Surrogate-model predictions for real and hypothetical materials (not calculations).

When In2ZrLa8C2N6 (space group R3m) is calculated with ML-DFT-r2SCAN, the shear wave velocity is 2.66 km s⁻¹. We ran ML-DFT-r2SCAN on Al3Fe2Y3Si (space group P-62m) and found that its shear wave velocity is 3.40 km s⁻¹. When AlRu4C3 (space group P63/mmc) is calculated with ML-DFT-r2SCAN, the shear wave velocity is 3.99 km s⁻¹. We ran ML-DFT-r2SCAN on Sr8SiAg2PbS12 (space group R3) and found that its shear wave velocity is 2.50 km s⁻¹. We ran ML-r2SCAN+rVV10 on Ba3TeSe2 (space group Immm) and found that its shear wave velocity is 2.07 km s⁻¹. When Bi2Te3 (space group P63/mmc) is calculated with ML-DFT-r2SCAN, the shear wave velocity is 1.45 km s⁻¹. We ran ML-DFT-r2SCAN on Pt2RhCa (space group Pmn21) and found that its shear wave velocity is 2.27 km s⁻¹. When CoNiLaAs2 (space group P4/nmm) is calculated with ML-DFT-r2SCAN, the shear wave velocity is 2.93 km s⁻¹.